Machine-learning estimates for known or invented materials

With ML-r2SCAN, we obtain for SrSc<sub>2</sub>GeN<sub>4</sub> (Cmcm) a gap to the next-higher conduction band of 0.30 eV. With ML-r2SCAN+U, we obtain for Cs<sub>3</sub>As<sub>5</sub>O<sub>9</sub> (P31m) (300 K) an anharmonic phonon line width in % of frequency (heat-capacity-weighted average) of 5.96. Calculations on Na<sub>3</sub>Ca<sub>3</sub>Ta<sub>5</sub>H<sub>20</sub>N<sub>18</sub> (P-1) with ML-r2SCAN shifted to the HSE06 gap yield a direct absorption onset at α = 1 μm⁻¹ of 3.97 eV. Calculations on Ba<sub>2</sub>Al<sub>8</sub>Pd<sub>8</sub>Au (P-1) with ML-r2SCAN yield an unscreened Drude ħω_p of 3.74 eV. Calculations on RaMnZrN3 (Fdd2) with ML-r2SCAN yield a predicted band gap volume deformation potential of 0.21 eV. Calculations on Sc<sub>2</sub>Au<sub>3</sub>Al<sub>2</sub> (R-3m) with ML-r2SCAN yield a transverse sound velocity of 2.16 km/s. With ML-r2SCAN, we obtain for PuZn2NiAg5Pd (P1) an interband ε<sub>2</sub> at 1.5 eV of 24.7. With ML-r2SCAN + SOC, we obtain for In<sub>5</sub>P<sub>3</sub>S<sub>3</sub> (Pmm2) a valence-band spin splitting of 0.07 meV. Calculations on Gd<sub>2</sub>YSbO<sub>7</sub> (Imma) (300 K) with ML-r2SCAN yield a percentage share of four-phonon interactions in the scattering of heat-conducting phonons of 23.0. Calculations on La4In2N (I41/amd) with ML-r2SCAN yield a mass density of 6.53 g/cm³. Calculations on C8H10Mn3N8S10 (P21/c) with ML-HSE06 yield a predicted E<sub>g</sub>^dir of 2.87 eV. With ML-r2SCAN+rVV10, we obtain for Chevrel-phase Mo<sub>3</sub>Te<sub>4</sub> a spectral reflectance R(λ) at 450 nm of 41.3 %. Calculations on Ga on Ge's site in BiGeO3 (P212121) with ML-r2SCAN, against HSE06's band edges yield a deepest defect level measured from the nearest band edge of 0.71 eV. With ML-r2SCAN, we obtain for SrMg (Cmcm) (remark: probably metallic, and in good metals electrons carry most of the heat) a minimum lattice thermal conductivity κ<sub>min</sub> of 0.375 W m-1 K-1. With ML-r2SCAN+rVV10 shifted to the HSE06 gap, we obtain for Ba<sub>4</sub>Sr<sub>2</sub>La<sub>3</sub>Ag<sub>3</sub>Te<sub>12</sub> (P-1) a static electronic birefringence of 0.045. With ML-r2SCAN, we obtain for Zr<sub>5</sub>Sn<sub>5</sub>Ge<sub>2</sub>Sb<sub>8</sub> (Cmce) a cohesive energy per atom with spin-orbit coupling (SOC) of 3.99 eV per atom.